# Properties predicted by machine learning for known or invented materials (not simulated directly)

* ScAg<sub>2</sub>Si<sub>2</sub> (No. 139), neutral silver vacancy defect (v<sub>Ag</sub>), Ag-rich: ML-r²SCAN E<sub>f</sub> 0.56 eV
* YTc3Si2 (Cccm), Tc migration by the vacancy mechanism, path: the easiest: ML-r2SCAN on a learned potential's paths E<sub>mig</sub> 2.06 eV
* Sc<sub>3</sub>O<sub>4</sub> (No. 62), interchange of one Sc atom and one O atom, charge: 0: ML-r²SCAN energy cost of swapping two nearby atoms 8.58 eV
* Cu(001)/BaO(110) interface: ML-r2SCAN+rVV10 with HSE06 band edges n-SBH 0.76 eV
* Au<sub>2</sub>SbTe<sub>2</sub> (No. 164), (10-13)-oriented surface: ML-r2SCAN+rVV10 γ<sub>surf</sub> 0.36 J m⁻²
* BaTc2O8 (C2/m): ML-r²SCAN m<sub>e</sub>* 3.0 mₑ
* indium in aluminum at 400 K: ML-r²SCAN grain-boundary segregation free energy ΔG<sub>seg</sub> -0.52 eV
* Sc<sub>3</sub>Ni<sub>6</sub>Ga<sub>2</sub> (No. 229): ML-r²SCAN predicted electronic band gap 0.00 eV